Calculated results with some random noise added

formula, case, method, result
θ-Al2O3, Mg at a site normally held by Al with the Si-on-Al substitution as its nearest neighbour, approximate HSE06, thermodynamic charge transition level (+1/0) from the valence band 0.34 eV
α-quartz SiO2, +2 state of Be_int, approximate HSE06, energy barrier for diffusion (excluding formation) (along [0 0 1]) 0.74 eV